Machine-learning estimates for materials that may not exist.

When a crystalline IrAg electrode on amorphous Al₂O₃, with 4.5 O/nm² at the interface is calculated with ML-r2SCAN (remark: a learned potential made the glass), the unrelaxed W_sep is 1.90 J/m².

We ran ML-r²SCAN with HSE06 band edges on ScPt3 on Si(001), with segregated Pt (remark: this method failed a lab check) and found that its electron barrier height is 0.59 eV.

We ran ML-r²SCAN+rVV10 on amorphous Si₅₁C₁₃H₃₆ (at.%, density 1.996 g/cm³) (remark: a learned potential made the glass) and found that its formation energy relative to the pure elements is 0.14 eV/atom.

We ran ML-r²SCAN+rVV10 on tetragonal NiCa₂GaN [P4/mmm, tetragonal] and found that its heat of formation is -0.63 eV/atom.

When a Hf(101̄1) (P6₃/mmc) contact on ZrSiO₄(110) (I4₁/amd) is calculated with ML-r²SCAN+rVV10 with HSE06 band edges (remark: this method failed a lab check), the electron barrier height is 1.26 eV.

When the Al₀.₁₂₅Ga₀.₈₇₅As₀.₅₆₂₅Sb₀.₄₃₇₅/AlSb₀.₈₁₂₅As₀.₁₈₇₅ heterojunction on InP(001) is calculated with ML-HSE06 with spin–orbit coupling (remark: this method failed a lab check), the hole barrier from Al₀.₁₂₅Ga₀.₈₇₅As₀.₅₆₂₅Sb₀.₄₃₇₅ into AlAs₀.₁₈₇₅Sb₀.₈₁₂₅ is 0.04 eV.

When tetragonal YMoO₃N [P4₁, tetragonal] is calculated with ML-HSE06, on the structure from r²SCAN, the ion-clamped dielectric constant from the HSE06 hybrid functional is 4.75.

We ran ML-r²SCAN on a learned potential's paths on interstitial silicon (Siᵢ) diffusion in orthorhombic Fe₄GeSi₇ [I2₁2₁2₁, orthorhombic] (path: the easiest) and found that its E_mig is 0.88 eV.